Surrogate-model predictions

* monoclinic Sr<sub>2</sub>Ru<sub>3</sub>O<sub>10</sub>(10-1) on top of C49 ZrSi<sub>2</sub>(010): ML-predicted r²SCAN+rVV10 work of separation 4.91 J/m²
* P-3m1 Ta2C(0001) on Fm-3m Pd(100): ML-predicted r²SCAN+rVV10 work of separation 5.91 J/m²
* cubic NbO(100) on top of orthorhombic Cu<sub>2</sub>GeTe<sub>3</sub>(010): ML-predicted r²SCAN+rVV10 work of separation 2.04 J/m²
* trigonal TiS<sub>2</sub>(0001) on top of rhombohedral B<sub>6</sub>P(0001): ML-predicted r²SCAN+rVV10 work of separation 2.19 J/m²